Machine-learning estimates (not simulated directly)

[ML-r2SCAN with HSE06's shift] SrO-TiO2-Y2O3 glass (molar ratio 69.9:22.6:7.5) (remark: a learned potential made the glass; this method failed a lab check): estimated Tauc gap = 4.54 eV